Estimated by a model fitted to DFT

When a complex of a Ga-for-Si substitution and a Se-for-Si substitution in 4H-silicon carbide is calculated with surrogate hybrid DFT (HSE06) (remark: shallow levels aren't counted), the acceptor ionization energy (0/-1) is 2.62 eV.